Pd₃Y₂Zn₂ [R3̄m, #166]
functional: ML-r2SCAN meta-GGA
Ranganathan–Ostoja-Starzewski anisotropy index: 0.95